Task: estimate the ML-r2SCAN+rVV10 result for amorphous Zr71Si22Sc7 oxynitride with 32% N (remark: a learned potential made the glass).
Answer: ρ 4.9 g/cm³

Q: What does ML-r2SCAN+rVV10 give for amorphous titanium-gallium-germanium (41 at.% Ti, 10 at.% Ga and 49 at.% Ge) (remark: a learned potential made the glass)?
A: The ρ is 5.8 g/cm³.

Task: estimate the ML-r2SCAN+rVV10 result for amorphous Hf₂₉.₅Zr₃.₉La₁.₈O₅₅.₈N₉.₁ (remark: a learned potential made the glass).
Answer: ρ 9.0 g/cm³

Task: estimate the ML-r2SCAN+rVV10 result for amorphous Si₁₈.₆Zr₁₁.₉Na₆.₇O₅₉.₇N₃.₁ (remark: a learned potential made the glass).
Answer: ρ 3.4 g/cm³

Task: estimate the ML-r2SCAN+rVV10 result for amorphous Ca₂₃.₅Ti₁₃.₂Sn₄.₅O₅₈.₈ (remark: a learned potential made the glass).
Answer: ρ 3.7 g/cm³

Task: estimate the ML-r2SCAN+rVV10 result for amorphous Ge21Ga10Te69 (remark: a learned potential made the glass).
Answer: ρ 5.4 g/cm³

Task: estimate the ML-r2SCAN+rVV10 result for amorphous Zn₁₉.₃Al₁₂.₉Mg₁₀.₆Ga₃.₂O₅₄ (remark: a learned potential made the glass).
Answer: ρ 4.1 g/cm³

Task: estimate the ML-r2SCAN+rVV10 result for amorphous Ti₃₁.₅B₄.₇O₅₁N₁₂.₈ (remark: a learned potential made the glass).
Answer: ρ 3.8 g/cm³

Q: What does ML-r2SCAN+rVV10 give for amorphous Zn73Co27 oxide (remark: a learned potential made the glass)?
A: The ρ is 5.5 g/cm³.

Task: estimate the ML-r2SCAN+rVV10 result for amorphous Hf55Y27Si12B6 oxide (remark: a learned potential made the glass).
Answer: ρ 7.2 g/cm³

Q: What does ML-r2SCAN+rVV10 give for amorphous germanium-arsenic-tellurium (38 at.% Ge, 6 at.% As and 56 at.% Te) (remark: a learned potential made the glass)?
A: The ρ is 5.4 g/cm³.

Q: What does ML-r2SCAN give for nickel-tungsten-boron glass (62 at.% Ni, 18 at.% W and 20 at.% B) (remark: a learned potential made the glass)?
A: The ρ is 11.3 g/cm³.

Task: estimate the ML-r2SCAN+rVV10 result for amorphous Al₂₄.₄Si₁₀.₆Hf₄.₃O₄₈.₅N₁₂.₁ (remark: a learned potential made the glass).
Answer: ρ 3.9 g/cm³

Task: estimate the ML-r2SCAN+rVV10 result for amorphous silver-tellurium (56 at.% Ag and 44 at.% Te) (remark: a learned potential made the glass).
Answer: ρ 7.6 g/cm³

Q: What does ML-r2SCAN give for amorphous cobalt-nickel-phosphorus-hydrogen (54 at.% Co, 29 at.% Ni, 9 at.% P and 8 at.% H) (remark: a learned potential made the glass)?
A: The ρ is 8.3 g/cm³.

Task: estimate the ML-r2SCAN result for amorphous Cu79Ge21 (remark: a learned potential made the glass).
Answer: ρ 8.3 g/cm³

Task: estimate the ML-r2SCAN+rVV10 result for amorphous zirconium-tin-selenium (15 at.% Zr, 4 at.% Sn and 81 at.% Se) (remark: a learned potential made the glass).
Answer: ρ 4.6 g/cm³

Task: estimate the ML-r2SCAN+rVV10 result for amorphous gallium-indium-selenium (36 at.% Ga, 6 at.% In and 58 at.% Se) (remark: a learned potential made the glass).
Answer: ρ 4.9 g/cm³

Task: estimate the ML-r2SCAN+rVV10 result for amorphous Si₂₇.₃Al₄.₁B₃.₁O₆₅.₅ (remark: a learned potential made the glass).
Answer: ρ 2.2 g/cm³

Q: What does ML-r2SCAN+rVV10 give for amorphous germanium-silicon-tellurium (23 at.% Ge, 16 at.% Si and 61 at.% Te) (remark: a learned potential made the glass)?
A: The ρ is 4.9 g/cm³.

Task: estimate the ML-r2SCAN result for cobalt-yttrium-tungsten glass (63 at.% Co, 29 at.% Y and 8 at.% W) (remark: a learned potential made the glass).
Answer: ρ 7.6 g/cm³

Q: What does ML-r2SCAN+rVV10 give for amorphous Nb₁₅.₆La₁₄.₂Ba₄.₉O₆₅.₃ (remark: a learned potential made the glass)?
A: The ρ is 5.4 g/cm³.

Q: What does ML-r2SCAN+rVV10 give for amorphous Al₂₈.₃B₁₅.₃O₃₈.₃N₁₈ (remark: a learned potential made the glass)?
A: The ρ is 2.8 g/cm³.

Q: What does ML-r2SCAN give for iron-molybdenum-silicon-boron glass (61 at.% Fe, 7 at.% Mo, 9 at.% Si and 23 at.% B) (remark: a learned potential made the glass)?
A: The ρ is 7.2 g/cm³.

Task: estimate the ML-r2SCAN+rVV10 result for amorphous Sn63Si22Cu15 oxide (remark: a learned potential made the glass).
Answer: ρ 5.5 g/cm³

Task: estimate the ML-r2SCAN+rVV10 result for amorphous Si₂₃.₉₄B₁₀.₅₆Al₀.₇O₆₄.₇₉ (remark: a learned potential made the glass).
Answer: ρ 2.1 g/cm³

Q: What does ML-r2SCAN+rVV10 give for amorphous silver-tin-tellurium (14 at.% Ag, 11 at.% Sn and 75 at.% Te) (remark: a learned potential made the glass)?
A: The ρ is 6.3 g/cm³.

Task: estimate the ML-r2SCAN+rVV10 result for amorphous In₃₃.₂B₉.₄Ca₂.₂O₃₃.₁N₂₂.₁ (remark: a learned potential made the glass).
Answer: ρ 6.0 g/cm³

Q: What does ML-r2SCAN+rVV10 give for amorphous germanium-antimony-tellurium-sulfur (22 at.% Ge, 38 at.% Sb, 9 at.% Te and 31 at.% S) (remark: a learned potential made the glass)?
A: The ρ is 4.8 g/cm³.

Task: estimate the ML-r2SCAN+rVV10 result for amorphous Zr43Ba31Mg26 oxynitride with 30% N (remark: a learned potential made the glass).
Answer: ρ 4.9 g/cm³

Q: What does ML-r2SCAN+rVV10 give for amorphous C96Zn4 oxide (remark: a learned potential made the glass)?
A: The ρ is 2.9 g/cm³.

Q: What does ML-r2SCAN+rVV10 give for amorphous Hf₂₂.₅La₈.₈Si₂.₁Bi₁.₈O₆₄.₉ (remark: a learned potential made the glass)?
A: The ρ is 8.2 g/cm³.